According to ML-r²SCAN, SnBa2O2S2 in I4/mmm, no. 139 has a lattice vibrational free energy at 600 K of -137 meV/atom.

According to ML-r²SCAN+rVV10, ordered Mg0.5Cd0.5Se in R3m, no. 160 has a lattice vibrational free energy at 600 K of -182 meV/atom.

At the ML-r²SCAN level, Ac2Se3 in Pnma, no. 62 shows a lattice vibrational free energy at 600 K of -219 meV/atom.

According to ML-r²SCAN, InLa2Ge2 in P4/mbm, no. 127 has a lattice vibrational free energy at 600 K of -222 meV/atom.

At the ML-r²SCAN level, RaDyCuSe3 in Pnma shows a lattice vibrational free energy at 600 K of -213 meV/atom.

At the ML-r²SCAN+rVV10 level, GeAsTe in Pnna, no. 52 shows a lattice vibrational free energy at 600 K of -194 meV/atom.

At the ML-r²SCAN level, VLiS3 in C2/c, no. 15 shows a lattice vibrational free energy at 600 K of -110 meV/atom.

At the ML-r²SCAN+rVV10 level, CaCuMnSe3 in P21/m shows a lattice vibrational free energy at 600 K of -186 meV/atom.